compound  method  unrelaxed work of separation [J/m²]
Td-WTe2/1L ZrNCl  ML-r2SCAN+rVV10  0.2